Machine-learning estimates for known or invented materials:

- Y4MgAgAl2 [Cmcm]: ML-DFT (r2SCAN) density of electronic states at εF 0.70 per eV per atom
- Hf3Zr4TaP4 [Pnma]: ML-DFT (r2SCAN) density of electronic states at εF 0.49 per eV per atom
- Co2Pd2Pt5 [P-1]: ML-DFT (r2SCAN) density of electronic states at εF 0.9 per eV per atom
- Sc7Pd3H8 [P63mc]: ML-DFT (r2SCAN) density of electronic states at εF 0.45 per eV per atom
- VNi [Pmma]: ML-DFT (r2SCAN) density of electronic states at εF 0.8 per eV per atom
- SrIn3Sn [Cmcm]: ML-DFT (r2SCAN) density of electronic states at εF 0.29 per eV per atom
- La2BiPd [P21/m]: ML-DFT (r2SCAN) density of electronic states at εF 0.66 per eV per atom
- Tb3UMo4C16 [Cmmm]: ML-DFT (r2SCAN) density of electronic states at εF 0.20 per eV per atom
- MgZrMoBe [F-43m]: ML-DFT (r2SCAN) density of electronic states at εF 0.37 per eV per atom
- Ca4AgHN2 [Amm2]: ML-DFT (r2SCAN) density of electronic states at εF 0.060 per eV per atom
- Cu5MnSe8 [F-43m]: ML-DFT (r2SCAN) density of electronic states at εF 0.57 per eV per atom
- Sc3SbB4 [Pmmm]: ML-DFT (r2SCAN) density of electronic states at εF 0.31 per eV per atom